Estimates, from a fitted model

Each compound, then its ML-estimated bulk modulus [GPa]
GdGa2SbP2, 74
Cmmm V5Ga, 159
GeRu₂O₄ (Pnma, orthorhombic), 185
BaGd₂Fe₂O₇, 149
Zn4Si2Se7(SeH)2, 35.1
GdSbO₄ (C2/c, monoclinic), 150
YV₂, 88
Ti0.9Zr0.1FeCo0.25Sb, 133